Output of a DFT surrogate for possibly hypothetical materials (not simulated directly):

ML-r2SCAN with HSE06 band edges run on ordered BeTe₀.₅S₀.₅ in I4̄2d, substitutional Se impurity at the S site (SeS), growth conditions giving the lowest defect formation energy (remark: further charges may be stable) finished: formation energy with Fermi level in mid gap = -0.01 eV
ML-r2SCAN+rVV10 with HSE06 band edges run on Al₄(P₂S₆)₃ in C2, substitutional F impurity at the S site (FS), growth conditions giving the lowest defect formation energy (remark: further charges may be stable) finished: formation energy with Fermi level in mid gap = 1.36 eV
ML-r2SCAN with HSE06 band edges run on AuGeSe₃ in Pbcn, H interstitial (Hᵢ), growth conditions giving the lowest defect formation energy (remark: further charges may be stable) finished: formation energy with Fermi level in mid gap = 1.14 eV
ML-r2SCAN with HSE06 band edges run on ordered Ge₀.₅Si₀.₅As in P2/m, substitutional Cr impurity at the Ge site (CrGe), growth conditions giving the lowest defect formation energy (remark: further charges may be stable) finished: formation energy with Fermi level in mid gap = 1.48 eV
an ML model of the study of a defect (r2SCAN, against HSE06's band edges, with one trapped carrier's self-interaction removed) run on Al₂GeO₅ in P1̄, Cu interstitial (Cuᵢ) (remark: further charges may be stable) finished: defect's formation energy in mid-gap, under the growth that favours it = 3.27 eV
an ML model of the study of a defect (r2SCAN+rVV10, against HSE06's band edges) run on MgHgCa2Te4 in I-42m, interstitial P (remark: further charges may be stable) finished: defect's formation energy in mid-gap, under the growth that favours it = 2.06 eV
ML-r2SCAN with HSE06 band edges run on Sn3GeO8 in Immm, no. 71, dysprosium substituting for tin, at the allowed chemical potentials that minimize its formation energy (remark: further charges may be stable) finished: formation energy with Fermi level in mid gap = 2.56 eV
ML-r2SCAN with HSE06 band edges run on wurtz-stannite Ag₂CdGeS₄, substitutional In impurity at the Cd site (InCd), growth conditions giving the lowest defect formation energy (remark: further charges may be stable) finished: formation energy with Fermi level in mid gap = 0.27 eV
an ML model of the study of a defect (r2SCAN, against HSE06's band edges) run on AgMn₂InS₄ in I4̄2m, H interstitial (Hᵢ) (remark: further charges may be stable) finished: defect's formation energy in mid-gap, under the growth that favours it = 1.42 eV
ML-r2SCAN with HSE06 band edges run on SrRuO₃(O₂) in C2/m, O vacancy (VO), growth conditions giving the lowest defect formation energy (remark: further charges may be stable) finished: formation energy with Fermi level in mid gap = 0.55 eV
ML-r2SCAN with HSE06 band edges run on SnCdCu2S4 in I-42m, no. 121, terbium substituting for copper, at the allowed chemical potentials that minimize its formation energy (remark: further charges may be stable) finished: formation energy with Fermi level in mid gap = 2.09 eV
ML-r2SCAN+rVV10 with HSE06 band edges run on ZnBe₃Se₄ in P4̄3m, Be vacancy (VBe), growth conditions giving the lowest defect formation energy (remark: further charges may be stable) finished: formation energy with Fermi level in mid gap = 0.29 eV
ML-r2SCAN+rVV10 with HSE06 band edges run on orthorhombic LiInSe₂, substitutional Ni impurity at the Li site (NiLi), growth conditions giving the lowest defect formation energy (remark: further charges may be stable) finished: formation energy with Fermi level in mid gap = 0.50 eV
an ML model of the study of a defect (r2SCAN, against HSE06's band edges) run on ZnO in Fm3̄m, Al interstitial (Alᵢ) (remark: further charges may be stable) finished: defect's formation energy in mid-gap, under the growth that favours it = 1.66 eV
an ML model of the study of a defect (r2SCAN, against HSE06's band edges) run on AgCuHgGeTe₄ in I4̄, H interstitial (Hᵢ) (remark: further charges may be stable) finished: defect's formation energy in mid-gap, under the growth that favours it = 1.46 eV
ML-r2SCAN with HSE06 band edges run on BaPd₂S₃ in C2/m, substitutional F impurity at the S site (FS), growth conditions giving the lowest defect formation energy (remark: further charges may be stable) finished: formation energy with Fermi level in mid gap = 1.82 eV